Approximate values from a learned model for real and hypothetical materials (not calculations)

ML-r2SCAN+rVV10 run on iron (100) deposited on RbSmSe₂ (10-11) (remark: this method failed a lab check) finished: work of separation (WoS) = 0.6 J m-2
ML-r2SCAN+rVV10 run on TaIr₃ (111) deposited on magnesium aluminate (111) (remark: this method failed a lab check) finished: work of separation (WoS) = 2.7 J m-2
ML-r2SCAN+rVV10 run on C2/m Y2Si2O7(110) on I-4 ZnAl2Se4(100) (remark: this method failed a lab check) finished: work of separation (WoS) = 0.3 J m-2
ML-r2SCAN+rVV10 run on iridium (100) deposited on potassium telluride (111), fit 2 (remark: this method failed a lab check) finished: work of separation (WoS) = 1.1 J m-2